Sr₅Sc₆Bi₄Pd₅Se₈S₁₂ (P1̄) by ML-r²SCAN → m_h* 1.14 m0
P₅Si (R3̄m) by ML-r²SCAN → predicted bandgap 0.00 eV
PtSnP (P2₁/c) by ML-r²SCAN → Drude plasma frequency 1.10 eV
Sr6Ca2Si12Pt3 (Im-3m), neutral Ca vacancy, Ca-rich by ML-r²SCAN → defect formation energy 3.06 eV
amorphous As-Ga-Se-Si (17 at.% Ga, 9 at.% Se and 9 at.% Si, balance As) by ML-r2SCAN+D3 (remark: a learned potential made the glass) → predicted band gap (tail states excluded) 1.57 eV
P3̄m1 ZrS₂(0001)/I4/mmm SrO₂(001) heterointerface by ML-r2SCAN+rVV10 with HSE06 band edges → barrier height for holes going from the film to the substrate -0.22 eV
Be₂GeSiAs₄ (I4̄) by ML-r²SCAN → B_0 80 GPa
Ba3TeS6 (P3221) by ML-r2SCAN+rVV10 (remark: without LO-TO splitting) → top zone-centre optical mode 389 cm-1